Surrogate-model predictions

4H-SiC in P63mc, B on Si's site next to Mg on Si's site by ML-estimated HSE06 (remark: shallow levels aren't counted) => transition level ε(-/0) measured from the VBM 0.7 eV
monoclinic hafnium oxide in P21/c, (La_Hf–N_i) defect complex by surrogate HSE06 (remark: shallow levels aren't counted) => transition level ε(2+/3+) measured from the VBM 0.31 eV
2H-tungsten diselenide, (I_Se–H_i) defect complex by ML-estimated HSE06 (remark: shallow levels aren't counted) => transition level ε(0/+) measured from the VBM 1.29 eV
tetragonal strontium titanate, (Zr_Sr–V_Sr) defect complex by ML-estimated HSE06 (remark: shallow levels aren't counted) => transition level ε(0/2+) measured from the VBM 0.6 eV
InGaZnO4 (IGZO) in P2/m, (Ca_Ga–Na_Ga) defect complex, alloy in an ordered configuration by ML-HSE06 (remark: shallow levels aren't counted) => transition level ε(3-/2-) measured from the VBM 1.66 eV
InP (indium phosphide), (Ga_P–Sb_In) defect complex by estimated HSE06 (remark: shallow levels aren't counted) => transition level ε(+/2+) measured from the VBM 0.2 eV
GaAs (gallium arsenide), (Ga_As–K_Ga) defect complex by ML-HSE06 (remark: shallow levels aren't counted) => transition level ε(+/2+) measured from the VBM 0.08 eV
zircon-type hafnium silicate, (Be_Hf–Mn_i) defect complex by estimated HSE06 (remark: shallow levels aren't counted) => transition level ε(+/2+) measured from the VBM 1.23 eV